Calculated results with some random noise added

1. o-HfO₂ (Pca2₁), (Mg_Hf–Y_Hf) defect complex: approximate HSE06 hybrid DFT (0/−) CTL below the CBM 5.4 eV